# Output of a DFT surrogate for possibly hypothetical materials (not first-principles results)

| Compound | Theory | Remark | Young's modulus [GPa] |
|---|---|---|---|
| amorphous Mo43Fe41Zr11Ge5 | ML-r2SCAN meta-GGA | a learned potential made the glass; the modulus is about 15% above a fully relaxed glass's | 133 |
| melt-quenched amorphous Sb₀.₃Se₀.₂₇S₀.₄₃ | ML-r²SCAN+rVV10 | a learned potential made the glass | 19.3 |
| melt-quenched amorphous Hf₀.₄₇Al₀.₃₁Sr₀.₂₂O₁.₆₂₅ | ML-r²SCAN+rVV10 | a learned potential made the glass | 112 |
| melt-quenched amorphous Si₀.₉₁Lu₀.₀₉O₁.₉₅₅ | ML-r²SCAN+rVV10 | a learned potential made the glass | 68 |